Surrogate-model predictions

beta-Si3N4 (P63/m), substitutional Sn on the Si sublattice next to a Be_i interstitial | ML-HSE06 | reaction energy gain for Sn_Si(-2) + Be_i(0) → Sn_Si–Be_i(-2): 1.01 eV
alpha-Al2O3 (R-3c), complex of Li at an interstitial site and an extra N atom between lattice sites at nearest-neighbour separation | ML-estimated HSE06 | pair binding energy (Li_i(-1) + N_i(-1) → Li_i–N_i(-2)): 0.63 eV
wurtzite ZnO, Ba substituting for Zn next to Y replacing a Zn atom | ML-HSE06 | charge-conserving binding energy for Ba_Zn(0) + Y_Zn(+1) → Ba_Zn–Y_Zn(+1): 0.03 eV
beta-SiC, substitutional Ag on the Si sublattice next to Ge substituting for Si | surrogate HSE06 | binding energy of the complex formed via Ag_Si(-1) + Ge_Si(0) → Ag_Si–Ge_Si(-1): -0.07 eV
rhombohedral perovskite LaAlO3, Sc_Al substitution next to Sn substituting for Al | ML-predicted HSE06 | neutral complex dissociation energy: 0.05 eV
monoclinic HfO2 (P21/c), Ni at a site normally held by Hf immediately neighbouring Sn substituting for Hf | ML-predicted HSE06 | reaction energy gain for Ni_Hf(-2) + Sn_Hf(0) → Ni_Hf–Sn_Hf(-2): 0.15 eV
rutile GeO2 (P42/mnm), complex of Be replacing a Ge atom and substitutional Cl on the O sublattice | surrogate HSE06 | energy lowering upon pairing, Be_Ge(-2) + Cl_O(+1) → Be_Ge–Cl_O(-1): 1.94 eV
ZnTe (F-43m), complex of Cl substituting for Te and substitutional Zr on the Zn sublattice | ML-estimated HSE06 | binding energy (positive if they attract) (Cl_Te(+1) + Zr_Zn(0) → Cl_Te–Zr_Zn(+1)): 0.69 eV
wurtzite GaN (P63mc), interstitial Fe beside a Sc atom occupying a Ga site | estimated HSE06 | binding energy (positive if they attract) (Sc_Ga(0) + Fe_i(+3) → Sc_Ga–Fe_i(+3)): 0.22 eV
2H-WS2, nearest-neighbour configuration of a vacant W site and substitutional Re on the W site | surrogate HSE06 | binding energy with the Fermi level at the conduction band's bottom: 1.17 eV
2H-AlN, substitutional As on the N sublattice next to a Sc atom occupying an Al site | ML-predicted HSE06 | binding energy evaluated at mid-gap: -0.05 eV
InGaZnO4 (P2/m), Sn on the Zn sublattice with the Hf_In substitutional defect as its nearest neighbour, an ordered alloy | estimated HSE06 | defect-pair binding energy for Hf_In(+1) + Sn_Zn(+1) + e⁻ → Hf_In–Sn_Zn(+1): -0.18 eV